Estimates, from a fitted model

For each compound: ML-estimated band gap [eV]; ML-estimated average volume per atom [Å³]; ML-estimated compression modulus [GPa]; ML-estimated static dielectric constant
Cd₃S₂I₂ = 2.61 28.9 28.3 11.2
InTlGeSe₄ = 1.83 28.9 23.0 16.2
Li2.64As0.3Se0.36 = 2.53 16.32 28.0 11.8
Te₀.₉₉B₀.₀₁O₃ = 3.14 11.52 101 13.8
Na₀.₀₂Cs₀.₉₈CaH₃ = 4.79 20.2 21.9 11.4
CdSe₀.₄Te₀.₆ = 1.38 31.1 46.6 10.2
Zn₇B₂.₈₅Fe₀.₁₅O₉F₅ = 4.28 11.07 113 8.6
Sn₀.₈Ge₀.₂Se = 0.90 26.1 34.3 33.0
TiNd₂SrO₆ = 3.67 13.75 136 30.2
Ca2TaNO3 = 2.43 13.20 144 36.1
RbZnPS4 = 3.57 25.9 20.0 7.3
Rb₂SnBr₀.₂Cl₅.₈ = 4.21 29.0 12.3 6.7
H₂TiCl₆ = 3.24 23.2 8.0 5.9
Al₄As₄TeHg = 1.61 24.5 67 12.5
Sc₂Rb₃Cl₉ = 5.05 28.4 18.7 7.9
Ti₃Nd₄O₁₂ = 3.77 12.19 168 36.4